Estimates for ideal, clean interfaces

Within surrogate r2SCAN+rVV10, P21/m NbSe3(10-1) on Fm-3m SrO(100) (remark: this method failed a lab check: work of separation) is found to have a work of separation (WoS) of 0.37 J/m^2. RhTe(10-10) (P6_3/mmc) grown on CaAg(001) (Cmcm) was studied in surrogate r2SCAN+rVV10, where its work of separation (WoS) equals 1.68 J/m^2.